Surrogate-model predictions

crystal & theory & W$_{sep}$ [J m-2] \\
\hline
cubic Ir$_3$Ge$_7$ (100) covered by rock-salt terbium arsenide (100) & ML-r²SCAN+rVV10 & 1.35 \\
cubic Ta$_3$Al$_2$C (100) covered by tetragonal pentamolybdenum trisilicide (110) & ML-r²SCAN+rVV10 & 4.42 \\